Q: What does ML-r²SCAN give for Y4Ag8Sb4As (space group #8)?
A: The ε2 at 3 eV excluding the intraband (Drude) term is 16.2.

Q: What does ML-r²SCAN give for LaRhGeO (space group #129)?
A: The ε2 at 3 eV excluding the intraband (Drude) term is 9.2.

Task: estimate the ML-r²SCAN result for Sm2Mn12Ge6BiP9S3 (space group Amm2).
Answer: ε2 at 3 eV excluding the intraband (Drude) term 14.4

Task: estimate the ML-r²SCAN result for Ti3Nb8 (space group #12).
Answer: ε2 at 3 eV excluding the intraband (Drude) term 18.1

Task: estimate the ML-r²SCAN result for VCoIn2 (space group P4/mmm).
Answer: ε2 at 3 eV excluding the intraband (Drude) term 17.0

Q: What does ML-r²SCAN give for Ca2Mg2Pt (space group #36)?
A: The ε2 at 3 eV excluding the intraband (Drude) term is 4.78.

Task: estimate the ML-r²SCAN result for CaF3Zn2 (space group #123).
Answer: ε2 at 3 eV excluding the intraband (Drude) term 0.622

Q: What does ML-r²SCAN give for TePtGa2 (space group #47)?
A: The ε2 at 3 eV excluding the intraband (Drude) term is 13.9.

Task: estimate the ML-r²SCAN result for La3Sc3Sn4Ir3 (space group Pmma).
Answer: ε2 at 3 eV excluding the intraband (Drude) term 15.1

Task: estimate the ML-r²SCAN result for Y6In4FeCu4AgB2 (space group #10).
Answer: ε2 at 3 eV excluding the intraband (Drude) term 12.3

Q: What does ML-r²SCAN give for Ge2PtZn2 (space group C2/c)?
A: The ε2 at 3 eV excluding the intraband (Drude) term is 17.8.

Q: What does ML-r²SCAN+rVV10 give for La4Bi2Ba2S (space group C2/m)?
A: The ε2 at 3 eV excluding the intraband (Drude) term is 9.1.

Q: What does ML-r²SCAN+U give for Zr7Ti2O9 (space group #189)?
A: The ε2 at 3 eV excluding the intraband (Drude) term is 11.2.

Q: What does ML-r²SCAN give for CaNi4SbAs2 (space group #123)?
A: The ε2 at 3 eV excluding the intraband (Drude) term is 8.5.

Task: estimate the ML-r²SCAN result for In2CoZn4Ga3 (space group #115).
Answer: ε2 at 3 eV excluding the intraband (Drude) term 16.0

Q: What does ML-r²SCAN give for Hf3Zr3Ti2Cu8 (space group P21/m)?
A: The ε2 at 3 eV excluding the intraband (Drude) term is 12.2.